Properties predicted by machine learning for real and hypothetical materials (not first-principles results)

The (001) surface of Li2MnTe3 (Imm2) was studied in ML-r2SCAN, where its work function φ equals 5.42 eV.
A (110)-oriented surface of Zr5N2 (C2/c, #15) was studied in ML-LDA, where its work function φ equals 3.40 eV.
The (100) surface of PdPt4Te8 (P21) was studied in ML-r2SCAN, where its work function φ equals 4.82 eV.
Within ML-r2SCAN, a (114)-oriented surface of TiPd5In2 (I4/mmm, #139) is found to have a work function φ of 4.64 eV.